Crystal  Space group  Method  Vibrational Helmholtz energy A_vib at 100 K [meV/atom]
tetragonal HgGa₂AlS₆  P4bm  ML-r2SCAN  35.2
tetragonal Zr₃Bi₂P₅Pd₁₀  I4mm  ML-r2SCAN  25.0
monoclinic InAl₂N₃  Cc  ML-r2SCAN  85.7
orthorhombic Cs₂Zn₃S₄  Ibam  ML-r2SCAN  23.7
Sr2Nb2O5  I4/mmm  ML-r2SCAN  52.3
hexagonal LaNi₂Al₉  P6/mmm  ML-r2SCAN  40.1
Ca2MgMoO6  P21/c  ML-r2SCAN  65.5
rhombohedral KCuZnAs  R3m  ML-r2SCAN+rVV10  17.7
tetragonal ordered Na₀.₅Li₀.₅F  I4̄m2  ML-r2SCAN  50.2
tetragonal Ti₂H  P4₂/mnm  ML-r2SCAN  88.5
orthorhombic ZnScON  Pca2₁  ML-r2SCAN  63.0
NaW3Si6  P4/mmm  ML-r2SCAN  45.5
rhombohedral K₄ZnP₂  R3̄m  ML-r2SCAN+rVV10  18.1
triclinic MgAg₂SnAs₄Se₃S₆  P1̄  ML-r2SCAN+rVV10  24.3
rhombohedral Sn₃PtO₈  R3̄m  ML-r2SCAN+U+rVV10  71.1
tetragonal Ta₅H₄S₂  I4/mmm  ML-r2SCAN  98.0
monoclinic Ti₄Mn₂O₉  Cc  ML-r2SCAN+U  64.7
hexagonal CaCuAu  P6̄2m  ML-r2SCAN  14.5
Ba2Sb2O7  Imma  ML-r2SCAN  58.0
orthorhombic Al₃Co  Cmcm  ML-r2SCAN  46.1
Ba3Ca3Pb2O8  P4/mmm  ML-r2SCAN  37.7
CaGaWO6  P-31c  ML-r2SCAN  60.4
monoclinic Sc₄SnTe₄  C2/m  ML-r2SCAN+rVV10  20.3
GeV2O6  P-1  ML-r2SCAN+U  76.5
MgZrTe3  R3  ML-r2SCAN+rVV10  16.0
orthorhombic Cu₂PbSiSe₄  Pmn2₁  ML-r2SCAN  20.1
4H-BaSrMn₂O₆  -  ML-r2SCAN+U  61.8
trigonal Ge₂Bi₂Se₅  P3̄m1  ML-r2SCAN+rVV10  11.2
AsPt  P-1  ML-r2SCAN+rVV10  21.4
cubic Ho₂Si₂O₇  Fd3̄m  ML-r2SCAN  81.3
rhombohedral CoScO₃  R3̄c  ML-r2SCAN+U  75.4
hexagonal Sr₅(PO₄)₃N  P6₃/m  ML-r2SCAN  76.5